Task: estimate the ML-r²SCAN result for monoclinic Ta2Zn6Ni20Pt3 in Pm, no. 6.
Answer: plasma frequency 2.5 eV

Task: estimate the ML-r²SCAN result for Cu2U8O21 in C2/m.
Answer: energy of formation -3.2 eV/atom

Task: estimate the ML-r²SCAN result for CoBi on amorphous Al2O3 (remark: a learned potential made the glass).
Answer: unrelaxed work of separation 0.1 J/m²

Q: What does ML-HSE give for Sr3Ti4O11 in Cmmm?
A: The predicted band gap is 3.2 eV.

Task: estimate the ML-r²SCAN result for tetragonal Ru4GaGe3(111) in P4/mmm, no. 123.
Answer: work function 4.7 eV

Q: What does ML-HSE give for trigonal ordered Mg0.8Cd0.2S(10-14) in P3m1, no. 156 (from the bulk band edges)?
A: The ionization energy is 6.5 eV.

Task: estimate the ML-r²SCAN result for monoclinic Sb8AsP2AuO22(31-2) in Cm, no. 8 (from the bulk band edges).
Answer: ionization energy 6.2 eV

Task: estimate the ML-r²SCAN with HSE06's shift result for a-HfO2–La2O3 (98 mol% HfO2, 2 mol% La2O3) (remark: a learned potential made the glass; this method failed a lab check).
Answer: predicted Tauc gap 5.5 eV

Task: estimate the ML-HSE result for a nickel substitutional on strontium (NiSr) in tetragonal SrMg3SnN4 in I41/a, no. 88 (remark: further charges may be stable).
Answer: transition level above valence band (+1/0) 0.4 eV

Task: estimate the ML-BEEF-vdW, on RPBE's structures result for trigonal Tb8Sc12In5Os15(0001) in P3m1, no. 156.
Answer: adsorption energy of C by BEEF-vdW 1.9 eV

Q: What does ML-r²SCANh give for α-Zn3V2O8?
A: The static permittivity is 13.

Q: What does ML-HSE give for Ti3GeO7 in P21/m?
A: The electronic permittivity is 5.4.